47.6SiO2·33.3GeO2·11.9P2O5·7.1B2O3 glass
functional: ML-r2SCAN+rVV10
remark: a learned potential made the glass
mean bond length: 1.624 Å

Ba2Mg2SnSe5 in C2/m, no. 12
functional: ML-r2SCAN+rVV10
elastic constant (C12): 28 GPa